Surrogate-model predictions for known or invented materials (not simulated directly):

[ML-r²SCAN+rVV10] Tl3PS3 (P213): predicted band-gap energy = 1.82 eV
[ML-r²SCAN+rVV10] KLiY2Te4 (P3m1): predicted band-gap energy = 1.38 eV
[ML-r2SCAN meta-GGA] YTaN (R-3m): predicted band-gap energy = 0.00 eV
[ML-DFT (PBEsol)] TbSe (Fm-3m) (remark: 4f levels left out): predicted band-gap energy = 0.00 eV
[ML-r²SCAN+rVV10] KBi6FeGe4Te18 (P-3m1): predicted band-gap energy = 0.00 eV
[ML-r2SCAN meta-GGA] CaZnIn (Pnma): predicted band-gap energy = 0.00 eV
[ML-DFT (PBEsol)] Ta4ZrH2 (Pbam): predicted band-gap energy = 0.00 eV
[ML-r2SCAN meta-GGA] Sn2Nb2O9 (C2/c): predicted band-gap energy = 3.14 eV
[ML-r2SCAN meta-GGA] MnSbO4 (I41md): predicted band-gap energy = 0.34 eV
[ML-r2SCAN meta-GGA] Pu2ZnO5 (Pnma): predicted band-gap energy = 0.69 eV
[ML-r²SCAN+rVV10] Hf4H14Cl2N2OV (C2/c): predicted band-gap energy = 0.20 eV
[ML-r2SCAN meta-GGA] Y4AuZn5 (P4/mmm): predicted band-gap energy = 0.00 eV